A fitted model's guesses for known or invented materials:

Crystal & Space group & System & Theory & Formation enthalpy [eV] \\
\hline
LaNiGa2Al4 & P42/mmc & neutral La vacancy, La-rich & ML-DFT-r2SCAN & 4.04 \\
Nd$_{5}$NSe$_{4}$ & C2/m & neutral $\mathrm{V_{N}}$ defect, N-rich & ML-DFT-r2SCAN & 3.47 \\
Ni$_{3}$P$_{2}$ & P6$_{3}$/mmc & neutral $\mathrm{V_{Ni}}$ defect, Ni-rich & ML-DFT-r2SCAN & 0.57 \\
Pt$_{3}$CaO$_{6}$ & Cmmm & neutral $\mathrm{V_{O}}$ defect, O-rich & ML-DFT-r2SCAN & 2.89 \\
Pt$_{5}$MgSi & P4/mmm & neutral $\mathrm{V_{Mg}}$ defect, Mg-rich & ML-DFT-r2SCAN & 3.83 \\
VRbS$_{3}$ & Pnma & neutral $\mathrm{Vac_{S}}$ defect, S-rich & ML-DFT-r2SCAN & 0.97 \\
MoLuO$_{4}$Cl & Pm & neutral $\mathrm{V_{Lu}}$ defect, Lu-rich & ML-DFT-r2SCAN & 14.02 \\
BaCu(CO3)F2 & Pbcm & neutral C vacancy, C-rich & ML-DFT-r2SCAN & 6.48 \\
Ca2LaRu3B4 & P-4m2 & neutral Ru vacancy, Ru-rich & ML-DFT-r2SCAN & 2.48 \\
ZrSi & I41md & neutral Zr vacancy, Zr-rich & ML-DFT-r2SCAN & 4.24 \\
SrMn2V2 & I4/mmm & neutral V vacancy, V-rich & ML-DFT-r2SCAN & 1.69 \\
PtCuNaO$_{4}$ & C2/m & neutral $\mathrm{V_{O}}$ defect, O-rich & ML-r2SCAN+U & 1.46 \\
K$_{3}$Tb$_{2}$RbTe$_{5}$ & Cmcm & neutral $\mathrm{V_{Te}}$ defect, Te-rich & ML-r2SCAN+rVV10 & 4.24 \\
CrSi$_{3}$ & Fddd & neutral $\mathrm{V_{Cr}}$ defect, Cr-rich & ML-DFT-r2SCAN & 2.74 \\
Ni3Al9Si & P63/mmc & neutral Ni vacancy, Ni-rich & ML-DFT-r2SCAN & 2.08 \\
Na$_{3}$NO$_{4}$ & Pccn & neutral $\mathrm{V_{O}}$ defect, O-rich & ML-r2SCAN+U & 2.11 \\
La5Sb3 & I4/mcm & neutral La vacancy, La-rich & ML-DFT-r2SCAN & 1.11 \\
NiZr$_{3}$Ge$_{2}$ & Pnma & neutral $\mathrm{V_{Ge}}$ defect, Ge-rich & ML-DFT-r2SCAN & 3.72 \\
CoInLa$_{4}$ & F$\bar{4}$3m & neutral $\mathrm{V_{La}}$ defect, La-rich & ML-DFT-r2SCAN & 1.29 \\
TaLiO$_{3}$ & R3c & neutral $\mathrm{V_{O}}$ defect, O-rich & ML-DFT-r2SCAN & 6.91 \\
Au$_{3}$Mn$_{2}$Si & C2/m & neutral $\mathrm{V_{Mn}}$ defect, Mn-rich & ML-DFT-r2SCAN & 0.88 \\
Au$_{3}$SbO$_{4}$ & I$\bar{4}$2m & neutral $\mathrm{V_{Au}}$ defect, Au-rich & ML-r2SCAN+rVV10 & -0.10 \\
MgHfO3 & Cmcm & neutral O vacancy, O-rich & ML-DFT-r2SCAN & 6.54 \\
V$_{2}$CaO$_{6}$ & C2/c & neutral $\mathrm{Vac_{V}}$ defect, V-rich & ML-DFT-r2SCAN & 11.57 \\